Learned estimates of DFT results for real and hypothetical materials

[ML-r2SCAN] HfNiRuGa (F-43m): Re εr at 633 nm wavelength = 7.7
[ML-r2SCAN] BaSr2As3Pt9 (Cmmm): Re εr at 633 nm wavelength = -2.1